formula	symmetry	theory	total solar absorptance of an opaque surface [%]
SrRu3Sb2	P6/mmm	ML-r²SCAN	44.7
Nb2NiGe2	C2/m	ML-r²SCAN	45.0
BaCaMg12ScAl	P4/mmm	ML-r²SCAN	25.9
Nd2NiAsP3Rh3	P3m1	ML-r²SCAN	47.1